{"compound": "Ca₂La₃AlSb₆Rh₇", "space_group": "Pmn2₁", "method": "ML-DFT-r2SCAN", "single-crystal elastic constant C11 [GPa]": 158}
{"compound": "La6Mg32Ni3C7", "space_group": "C2/c", "method": "ML-DFT-r2SCAN", "single-crystal elastic constant C11 [GPa]": 94}
{"compound": "BiHfPt₂", "space_group": "I4/mmm", "method": "ML-DFT-r2SCAN", "single-crystal elastic constant C11 [GPa]": 178}
{"compound": "SnPt₂Ba₅", "space_group": "I4/mcm", "method": "ML-DFT-r2SCAN", "single-crystal elastic constant C11 [GPa]": 42}
{"compound": "La2Pb2I", "space_group": "P63/mmc", "method": "ML-r2SCAN+rVV10", "single-crystal elastic constant C11 [GPa]": 75}
{"compound": "TaIrZn", "space_group": "Cmc21", "method": "ML-DFT-r2SCAN", "single-crystal elastic constant C11 [GPa]": 358}
{"compound": "Pd₄Y₃Ge₂Si₂", "space_group": "Immm", "method": "ML-DFT-r2SCAN", "single-crystal elastic constant C11 [GPa]": 199}
{"compound": "Sc5Mn", "space_group": "Cmmm", "method": "ML-DFT-r2SCAN", "single-crystal elastic constant C11 [GPa]": 93}
{"compound": "TiBa₃O₆", "space_group": "C2/m", "method": "ML-DFT-r2SCAN", "single-crystal elastic constant C11 [GPa]": 134}
{"compound": "Ti₄Tm₂Ba₆O₁₇", "space_group": "P6₃/mmc", "method": "ML-DFT-r2SCAN", "single-crystal elastic constant C11 [GPa]": 214}
{"compound": "Rh₆Ta₅Si", "space_group": "Immm", "method": "ML-DFT-r2SCAN", "single-crystal elastic constant C11 [GPa]": 378}
{"compound": "BiInSn6Te8", "space_group": "Cmcm", "method": "ML-DFT-r2SCAN", "single-crystal elastic constant C11 [GPa]": 85}
{"compound": "CuMnFe₂O₆", "space_group": "C2/c", "method": "ML-r2SCAN+U", "single-crystal elastic constant C11 [GPa]": 258}
{"compound": "ZnGa₂PtSc₃Ge₂", "space_group": "Amm2", "method": "ML-DFT-r2SCAN", "single-crystal elastic constant C11 [GPa]": 178}
{"compound": "BaAg2InSe4", "space_group": "I222", "method": "ML-r2SCAN+rVV10", "single-crystal elastic constant C11 [GPa]": 81}
{"compound": "Ba2Ca3O5", "space_group": "Immm", "method": "ML-DFT-r2SCAN", "single-crystal elastic constant C11 [GPa]": 161}
{"compound": "InCd₄Au₃La₂", "space_group": "R3̄m", "method": "ML-DFT-r2SCAN", "single-crystal elastic constant C11 [GPa]": 101}
{"compound": "Ir₂Sc₃Ge₃", "space_group": "Cmmm", "method": "ML-DFT-r2SCAN", "single-crystal elastic constant C11 [GPa]": 222}
{"compound": "Ni₁₆Cu₃Ga₂₁Sr₇Na", "space_group": "Cmcm", "method": "ML-DFT-r2SCAN", "single-crystal elastic constant C11 [GPa]": 143}
{"compound": "PtCo₇", "space_group": "Fm3̄m", "method": "ML-DFT-r2SCAN", "single-crystal elastic constant C11 [GPa]": 278}
{"compound": "In₆Tl₄Sc₃Mg₂", "space_group": "P3̄m1", "method": "ML-DFT-r2SCAN", "single-crystal elastic constant C11 [GPa]": 87}
{"compound": "La6InGe2S14", "space_group": "C2/m", "method": "ML-DFT-r2SCAN", "single-crystal elastic constant C11 [GPa]": 99}
{"compound": "Li₂Sb", "space_group": "P6̄2c", "method": "ML-DFT-r2SCAN", "single-crystal elastic constant C11 [GPa]": 67}
{"compound": "V₂Ta₂Ge₂C", "space_group": "I4/mmm", "method": "ML-DFT-r2SCAN", "single-crystal elastic constant C11 [GPa]": 329}